Surrogate-model predictions

[ML-predicted r2SCAN+rVV10] P-3m1 TiTe2(0001) on C2/m TaAs2(20-1): work of separation = 0.5 J m-2
[ML-predicted r2SCAN+rVV10] Pnma Ir2Si(010) on I4/mcm AgAuF4(110) (remark: this method failed a lab check: work of separation): work of separation = 1.6 J m-2
[ML-predicted r2SCAN+rVV10] LaGa2(0001) grown on hexagonal Si3N4(0001) (remark: this method failed a lab check: work of separation): work of separation = 3.3 J m-2
[ML-predicted r2SCAN+rVV10] WC(10-11) grown on LaGa2(0001): work of separation = 3.1 J m-2
[ML-predicted r2SCAN+rVV10] P6/mmm MgB2(0001) on I4/mcm Hf2Ge(112): work of separation = 5 J m-2
[ML-predicted r2SCAN+rVV10] TaN(10-10) (P-62m) grown on YNi2(100): work of separation = 4.4 J m-2
[ML-predicted r2SCAN+rVV10] YGe3(001) grown on V3Sn(111): work of separation = 3.4 J m-2
[ML-predicted r2SCAN+rVV10] Hf(0001) on Y-terminated aluminium diboride-type YB2(0001) (remark: this method has passed no lab check, and failed one on pairs that react): work of separation = 2.6 J m-2
[ML-predicted r2SCAN+rVV10] rock-salt NbN(100) grown on GdScO3(001) (remark: this method failed a lab check: work of separation): work of separation = 2.2 J m-2
[ML-predicted r2SCAN+rVV10] Tc(0001) grown on Rh(110): work of separation = 4.9 J m-2
[ML-predicted r2SCAN+rVV10] P63/mmc WB2(10-12) on P-6m2 WC(10-10): work of separation = 4.1 J m-2
[ML-predicted r2SCAN+rVV10] Pm-3m RuAl(100) on P63/mmc YSF(10-10) (remark: this method failed a lab check: work of separation): work of separation = 1.6 J m-2
[ML-predicted r2SCAN+rVV10] TbTe(100) grown on In(001): work of separation = 0.8 J m-2
[ML-predicted r2SCAN+rVV10] P63/mmc Co(0001) on Pm-3m SmRh(111): work of separation = 3.3 J m-2
[ML-predicted r2SCAN+rVV10] Ni2B(110) grown on LaMg(110): work of separation = 3.6 J m-2
[ML-predicted r2SCAN+rVV10] P-62m TaN(11-20) on Pm-3m TbZn(111): work of separation = 3 J m-2
[ML-predicted r2SCAN+rVV10] LuS(100) grown on Ti3InN(100): work of separation = 1.7 J m-2
[ML-predicted r2SCAN+rVV10] I4/m Ta4N5(001) on Pm-3m Ti3InN(100): work of separation = 4.1 J m-2
[ML-predicted r2SCAN+rVV10] Ba(110) on Zr-terminated orthorhombic perovskite-type SrZrO3(010) (remark: this method failed a lab check: a work of adhesion's change between two substrates): work of separation = 1.3 J m-2
[ML-predicted r2SCAN+rVV10] WN(10-12) grown on Ti3AlN(110): work of separation = 5.3 J m-2
[ML-predicted r2SCAN+rVV10] monoclinic MoTe2(001) grown on Cs2SnCl6(111) (remark: this method failed a lab check: work of separation): work of separation = 0.2 J m-2
[ML-predicted r2SCAN+rVV10] Pt2Te3(0001) grown on Ti2Se(010): work of separation = 1.5 J m-2
[ML-predicted r2SCAN+rVV10] ZrSi(010) grown on MoO3(100) (remark: this method failed a lab check: work of separation): work of separation = 1.4 J m-2
[ML-predicted r2SCAN+rVV10] TiSi(001) grown on YMg(100): work of separation = 2.5 J m-2